Estimated by a model fitted to DFT

| Formula | Space group | System | Theory | Result |
|---|---|---|---|---|
| A-type lanthanum oxide | - | scandium-vacancy pair (Sc_La–V_La) | ML-predicted HSE06 hybrid DFT | complex binding energy (energy released on pairing) for EF at midgap 0.2 eV |
| InGaZnO4 | P2/m | As on O's site next to a vacancy of Zn, an ordered alloy | ML-estimated HSE06 hybrid DFT | complex binding energy (energy released on pairing) for EF at midgap 4.44 eV |
| zircon-type ZrSiO4 | - | phosphorus-titanium pair (P_Si–Ti_Zr) | ML-estimated HSE06 hybrid DFT | complex binding energy (energy released on pairing) for neutral pair from neutral constituents 2.57 eV |
| 2H-WSe2 | P63/mmc | Mg on W's site next to interstitial Li | surrogate HSE06 hybrid DFT | complex binding energy (energy released on pairing) for (Mg_W-Li_i)²⁻ formed from Mg_W³⁻ + Li_i⁺ 1.31 eV |
| zinc oxide | - | gallium-tantalum pair (Ga_Zn–Ta_Zn) | ML-HSE06 hybrid DFT | complex binding energy (energy released on pairing) for EF at the CBM -0.48 eV |
| 4H-silicon carbide | - | copper-iron pair (Cu_i–Fe_i) | ML-predicted HSE06 hybrid DFT | complex binding energy (energy released on pairing) for EF at midgap -0.02 eV |
| bixbyite In2O3 | Ia-3 | Te on O's site next to interstitial F | ML-predicted HSE06 hybrid DFT | complex binding energy (energy released on pairing) for (Te_O-F_i)³⁺ formed from Te_O⁴⁺ + F_i⁻ 1.99 eV |
| beta-silicon nitride | - | indium-chromium pair (In_Si–Cr_i) | ML-HSE06 hybrid DFT | complex binding energy (energy released on pairing) for (In_Si-Cr_i)⁻ formed from In_Si⁻ + Cr_i⁰ 0.34 eV |